Estimates from a network trained on simulations for possibly hypothetical materials (not first-principles results)

ML-r2SCAN+rVV10 run on K (110) coating on YF₃ (010) (remark: this method failed a lab check) finished: contact angle = 33 degrees